Approximate values: calculated results with some random noise added.

The entry for N on O's site next to Y on Zr's site in HfZrO4 (Pc, an ordered alloy) records the approximate r²SCAN lowest energy found relative to the nearest pair (charge -2, 4.03 Å apart) as -0.22 eV.
Approximate r²SCAN predicts the lowest energy found relative to the nearest pair (charge +1, 4.35 Å apart) for the P_{C}-V_{C} associate in 4H-CSi to be about 0.9 eV.
With approximate r²SCAN, the lowest energy found relative to the nearest pair (charge 0, 3.22 Å apart) for the Ge_{Al}-N_{O} associate in α-Al2O3 is 0.71 eV.
Our approximate r²SCAN estimate of the lowest energy found relative to the nearest pair (charge -1, 3.85 Å apart) for the Ga_{Al}-Mg_{Al} associate in sapphire (Al2O3) is 0.00 eV.
For reference, the approximate r²SCAN lowest energy found relative to the nearest pair (charge -2, 5.45 Å apart) for C on Si's site next to Zn on Si's site in diamond cubic Si (Fd-3m) is 0.46 eV.
In the case of the La_{Hf}-V_{O} associate in baddeleyite-type HfO2, the lowest energy found relative to the nearest pair (charge +1, 4.52 Å apart) from approximate r²SCAN is about 0.82 eV.
If approximate r²SCAN is used for the Hf_{Al}-O_{N} associate in AlN, the resulting lowest energy found relative to the nearest pair (charge +2, 3.64 Å apart) is about -0.22 eV.
Result for the Be_{Si}-O_{C} associate in 4H-CSi (P63mc), approximate r²SCAN level, lowest energy found relative to the nearest pair (charge 0, 3.61 Å apart): 1.91 eV.
In the approximate r²SCAN description of the V_{Mg}-V_{Mg} associate in MgO (remark: v_Mg–v_Mg(-4) may not be converged), the lowest energy found relative to the nearest pair (charge -4, 4.21 Å apart) is -0.23 eV.
We report the approximate r²SCAN lowest energy found relative to the nearest pair (charge +1, 4.52 Å apart) for the Lu_{Hf}-V_{O} associate in baddeleyite-type HfO2 as about 0.43 eV.
At the approximate r²SCAN level, the lowest energy found relative to the nearest pair (charge 0, 3.61 Å apart) for B on C's site next to P on Si's site in 4H-SiC (P63mc) is about 0.81 eV.
The approximate r²SCAN functional places the lowest energy found relative to the nearest pair (charge +1, 4.61 Å apart) for the O_{S}-Re_{Mo} associate in molybdenite (MoS2) (P63/mmc) at -0.17 eV.
We consider the Sr_{La}-V_{O} associate in A-La2O3, for which the approximate r²SCAN lowest energy found relative to the nearest pair (charge +1, 4.64 Å apart) is 0.40 eV.
We consider the F_{O}-V_{Sn} associate in tetragonal OSn, for which the approximate r²SCAN lowest energy found relative to the nearest pair (charge -1, 4.41 Å apart) is 0.3 eV.
Approximate r²SCAN | the B_{Ge}-P_{Ge} associate in zinc blende Si0.5Ge0.5 (ordered alloy phase) | lowest energy found relative to the nearest pair (charge 0, 5.55 Å apart) | about 0.07 eV
Our approximate r²SCAN estimate of the lowest energy found relative to the nearest pair (charge 0, 3.61 Å apart) for the As_{Si}-B_{C} associate in 4H-CSi (P63mc) is 0.80 eV.
With the approximate r²SCAN functional, the lowest energy found relative to the nearest pair (charge 0, 3.85 Å apart) for Sn on Si's site next to Sn on Si's site in diamond cubic Si (Fd-3m) works out to about -0.04 eV.
